Estimates for ideal, clean interfaces

Q: What does ML-estimated r2SCAN+rVV10 give for an I4/m Ta4N5(100)/P63/mmc Nb2AlC(0001) junction?
A: The interfacial work of separation is 3.8 J m⁻².

Q: What does ML-estimated r2SCAN+rVV10 give for a P6222 NbSi2(10-10)/Pnma Ru4Si3(001) junction?
A: The interfacial work of separation is 4.5 J m⁻².

Task: estimate the ML-estimated r2SCAN+rVV10 result for an Im-3m Nb(110)/Pnna BiTaO4(010) junction (remark: this method failed a lab check: work of separation).
Answer: interfacial work of separation 1.79 J m⁻²

Task: estimate the ML-estimated r2SCAN+rVV10 result for a Fd-3m LaNi2(100)/P4/mmm FeNi(001) junction.
Answer: interfacial work of separation 3.61 J m⁻²

Task: estimate the ML-estimated r2SCAN+rVV10 result for an I4/mmm Pt2Si(101)/Fd-3m Si(110) junction (remark: this method failed a lab check: work of separation).
Answer: interfacial work of separation 2.88 J m⁻²

Task: estimate the ML-estimated r2SCAN+rVV10 result for a F-43m SiC(110)/C2/c Ta2O5(100) junction.
Answer: interfacial work of separation 1.88 J m⁻²

Q: What does ML-estimated r2SCAN+rVV10 give for a F-43m NiMnSb(111)/P4/nmm ZrSiS(001) junction?
A: The interfacial work of separation is 1.51 J m⁻².

Task: estimate the ML-estimated r2SCAN+rVV10 result for the ζ-Fe2N-type W2C(111)/Nb(110) interface (remark: this method has passed no lab check, and failed one on pairs that react).
Answer: interfacial work of separation 4.32 J m⁻²

Q: What does ML-estimated r2SCAN+rVV10 give for I4/mmm La2BiO2(103) on R3m NiS(10-11)?
A: The interfacial work of separation is 1.2 J m⁻².

Q: What does ML-estimated r2SCAN+rVV10 give for a Pbam Y4C5(100)/P63/mmc Ru(10-11) junction?
A: The interfacial work of separation is 2.43 J m⁻².

Q: What does ML-estimated r2SCAN+rVV10 give for a P63/mmc Co(10-10)/P63/mmc Ti3Al(10-10) junction?
A: The interfacial work of separation is 4.68 J m⁻².

Q: What does ML-estimated r2SCAN+rVV10 give for a Pm-3m TiTc(100)/P-31c Ti6O(10-10) junction?
A: The interfacial work of separation is 5.52 J m⁻².